Estimates for ideal, clean interfaces

## cubic V<sub>3</sub>Ge (110)/tetragonal BaTiO<sub>3</sub> (110) stack
surrogate r²SCAN+rVV10 results
remark: this method failed a lab check: work of separation
ideal work of separation: 2.6 J m-2

## Ti(0001) on WO2(100) (tugarinovite structure)
surrogate r²SCAN+rVV10 results
remark: this method has passed no lab check, and failed one on pairs that react
ideal work of separation: 3.8 J m-2

## rutile RuO<sub>2</sub> (100)/hexagonal Co (0001) stack
surrogate r²SCAN+rVV10 results
ideal work of separation: 3.1 J m-2

## cubic CoAl (111)/hexagonal MoSe<sub>2</sub> (0001) stack
surrogate r²SCAN+rVV10 results
remark: this method failed a lab check: work of separation
ideal work of separation: 1.4 J m-2

## tetragonal FePd (001)/tetragonal Cr<sub>5</sub>B<sub>3</sub> (101) stack
surrogate r²SCAN+rVV10 results
ideal work of separation: 5.9 J m-2

## orthorhombic Nb<sub>2</sub>C (201)/413 MAX phase AlTi<sub>4</sub>N<sub>3</sub> (0001) stack
surrogate r²SCAN+rVV10 results
ideal work of separation: 4.6 J m-2

## Im-3m Mo(110) on P-62m Yb3Si5(10-11)
surrogate r²SCAN+rVV10 results
ideal work of separation: 3.4 J m-2

## 1T-PdTe<sub>2</sub> (0001)/monoclinic TaSb<sub>2</sub> (001) stack
surrogate r²SCAN+rVV10 results
ideal work of separation: 1.9 J m-2

## fcc Pd (111)/rhombohedral As (0001) stack
surrogate r²SCAN+rVV10 results
ideal work of separation: 2.1 J m-2

## hexagonal LiPd (0001)/cubic SrTl (111) stack
surrogate r²SCAN+rVV10 results
ideal work of separation: 2.1 J m-2

## orthorhombic Sb<sub>2</sub>Se<sub>3</sub> (100)/tetragonal BiOBr (001) stack
surrogate r²SCAN+rVV10 results
ideal work of separation: 0.2 J m-2

## orthorhombic SrNbO<sub>3</sub> (010)/cubic YN (100) stack
surrogate r²SCAN+rVV10 results
remark: this method failed a lab check: work of separation
ideal work of separation: 1.9 J m-2

## hexagonal WS<sub>2</sub> (0001)/hexagonal SrAgP (10-10) stack
surrogate r²SCAN+rVV10 results
ideal work of separation: 0.4 J m-2